Values estimated by a neural network for possibly hypothetical materials

With ML-r²SCAN+rVV10 with HSE06 band edges, we obtain for LaYO₃(100) (Pnma) on a MoTe₂(0001) (P6₃/mmc) substrate a valence-band edge of LaYO₃ above that of MoTe₂ of -1.5 eV. Calculations on MgGeP₂(110) (I4̄2d) on a CuGaS₂(110) (I4̄2d) substrate with ML-r²SCAN+rVV10 with HSE06 band edges yield a valence-band edge of MgGeP₂ above that of CuGaS₂ of 0.0 eV. Calculations on SrN₂O₆(100) (Pa3̄) on a RbMnF₃(100) (Pm3̄m) substrate with ML-r²SCAN+rVV10 with HSE06 band edges yield a valence-band edge of SrN₂O₆ above that of RbMnF₃ of -2.2 eV. Calculations on Pn-3m SiC2N4(111) on P-3m1 TiS2(0001) with ML-r²SCAN+rVV10 with HSE06 band edges yield a valence-band edge of SiC₂N₄ above that of TiS₂ of -1.2 eV. With ML-r²SCAN+rVV10 with HSE06 band edges, we obtain for GaSe(0001) (P6̄m2) on a MgSc₂S₄(110) (Fd3̄m) substrate a valence-band edge of GaSe above that of MgSc₂S₄ of 1.1 eV. Calculations on R-3m LaCuO2(11-20) on F-43m InSb(110) with ML-r²SCAN+rVV10 with HSE06 band edges yield a valence-band edge of LaCuO₂ above that of InSb of -1.7 eV. Calculations on WSe₂(0001) (P6₃/mmc) on a LaYO₃(110) (Pnma) substrate with ML-r²SCAN+rVV10 with HSE06 band edges yield a valence-band edge of WSe₂ above that of LaYO₃ of 0.6 eV. Calculations on MoSe₂(0001) (P6₃/mmc) on a CuGaSe₂(110) (I4̄2d) substrate with ML-r²SCAN+rVV10 with HSE06 band edges yield a valence-band edge of MoSe₂ above that of CuGaSe₂ of 0.2 eV. With ML-r²SCAN+rVV10 with HSE06 band edges, we obtain for ScAl₃N₄(010) (Cm) [wurtzite (11-20)] on an In₄Te₃(010) (Pnnm) substrate a valence-band edge of ScAl₃N₄ above that of In₄Te₃ of -2.2 eV. Calculations on HfZrO₄(001) (P1̄) [baddeleyite (001)] on a BaAgP(101̄0) (P6₃/mmc) substrate with ML-r²SCAN+rVV10 with HSE06 band edges yield a valence-band edge of HfZrO₄ above that of BaAgP of -4.2 eV. With ML-r²SCAN+rVV10 with HSE06 band edges, we obtain for RbI(100) (Fm3̄m) on a SnO₂(100) (P4₂/mnm) substrate a valence-band edge of RbI above that of SnO₂ of 1.6 eV. With ML-r²SCAN+rVV10 with HSE06 band edges, we obtain for P63/mmc K3As(10-10) on C2/m In2Ge2O7(010) a valence-band edge of K₃As above that of In₂Ge₂O₇ of 3.4 eV. With ML-r²SCAN+rVV10 with HSE06 band edges, we obtain for Li₂Se(110) (Fm3̄m) on a Mg₂NF(001) (I4₁/amd) substrate a valence-band edge of Li₂Se above that of Mg₂NF of 0.0 eV. With ML-r²SCAN+rVV10 with HSE06 band edges, we obtain for F-43m CdSe(100) on Pa-3 ZnSe2(110) a valence-band edge of CdSe above that of ZnSe₂ of -0.5 eV. With ML-r²SCAN+rVV10 with HSE06 band edges, we obtain for InNbO₄(010) (P2/c) on a Ca₄As₂O(001) (I4/mmm) substrate a valence-band edge of InNbO₄ above that of Ca₄As₂O of -3.2 eV. With ML-r²SCAN+rVV10 with HSE06 band edges, we obtain for P-3m1 MgBr2(0001) on P-3m1 SrMg2Sb2(0001) a valence-band edge of MgBr₂ above that of SrMg₂Sb₂ of -4.4 eV. Calculations on AlP(110) (F4̄3m) on a Ca₂Pt₃O₈(0001) (R3̄m) substrate with ML-r²SCAN+rVV10 with HSE06 band edges yield a valence-band edge of AlP above that of Ca₂Pt₃O₈ of -0.6 eV. Calculations on NdBO₃(101) (Pnma) on a Sr₃Ti₂O₇(001) (I4/mmm) substrate with ML-r²SCAN+rVV10 with HSE06 band edges (remark: 4f levels left out) yield a valence-band edge of NdBO₃ above that of Sr₃Ti₂O₇ of -1.0 eV. Calculations on P4/nmm PrSF(001) on Cmce BaB2Se6(001) with ML-r²SCAN+rVV10 with HSE06 band edges (remark: 4f levels left out) yield a valence-band edge of PrSF above that of BaB₂Se₆ of -0.8 eV. Calculations on GdTaO₄(001) (P2/c) on a RbO(011) (Immm) substrate with ML-r²SCAN+rVV10 with HSE06 band edges (remark: 4f levels left out) yield a valence-band edge of GdTaO₄ above that of RbO of -4.5 eV. With ML-r²SCAN+rVV10 with HSE06 band edges, we obtain for GaP(110) (F4̄3m) on an InOF(011) (Fddd) substrate a valence-band edge of GaP above that of InOF of 2.7 eV. With ML-r²SCAN+rVV10 with HSE06 band edges, we obtain for Mg₂NF(001) (I4₁/amd) on a MgF₂(100) (P4₂/mnm) substrate, coincidence cell 2 a valence-band edge of Mg₂NF above that of MgF₂ of 5.3 eV. Calculations on P41212 SiO2(001) on I-42d CuGaS2(101) with ML-r²SCAN+rVV10 with HSE06 band edges yield a valence-band edge of SiO₂ above that of CuGaS₂ of -3.4 eV. With ML-r²SCAN+rVV10 with HSE06 band edges, we obtain for GaS(0001) (P6₃/mmc) on a Sb₂Te₃(0001) (R3̄m) substrate a valence-band edge of GaS above that of Sb₂Te₃ of -1.3 eV. Calculations on P63mc AlN(10-10) on P213 RuGe(100) with ML-r²SCAN+rVV10 with HSE06 band edges yield a valence-band edge of AlN above that of RuGe of -2.3 eV. Calculations on P63mc CdS(10-10) on I4/mmm Ba2PbO4(001) with ML-r²SCAN+rVV10 with HSE06 band edges yield a valence-band edge of CdS above that of Ba₂PbO₄ of 0.8 eV. Calculations on R3m BaTiO3(11-20) on Pmn21 Cu2HgSiS4(010) with ML-r²SCAN+rVV10 with HSE06 band edges yield a valence-band edge of BaTiO₃ above that of Cu₂HgSiS₄ of -2.0 eV. Calculations on R-3m RbSmS2(10-14) on Pnma SnSe(100) with ML-r²SCAN+rVV10 with HSE06 band edges (remark: 4f levels left out) yield a valence-band edge of RbSmS₂ above that of SnSe of -1.2 eV. Calculations on KAs(001) (P2₁2₁2₁) on a Ba₅Ta₄O₁₅(0001) (P3̄m1) substrate with ML-r²SCAN+rVV10 with HSE06 band edges yield a valence-band edge of KAs above that of Ba₅Ta₄O₁₅ of 3.7 eV. Calculations on ZnGeN₂(010) (Pna2₁) on a Ca₂ZnN₂(001) (I4/mmm) substrate with ML-r²SCAN+rVV10 with HSE06 band edges yield a valence-band edge of ZnGeN₂ above that of Ca₂ZnN₂ of -0.7 eV. Calculations on MgGeN₂(010) (Pna2₁) on a RbTmO₂(0001) (R3̄m) substrate, coincidence cell 2 with ML-r²SCAN+rVV10 with HSE06 band edges (remark: 4f levels left out) yield a valence-band edge of MgGeN₂ above that of RbTmO₂ of -2.5 eV. Calculations on SnSe(010) (Cmcm) on a PbF₄(001) (I4/mmm) substrate with ML-r²SCAN+rVV10 with HSE06 band edges yield a valence-band edge of SnSe above that of PbF₄ of 3.6 eV.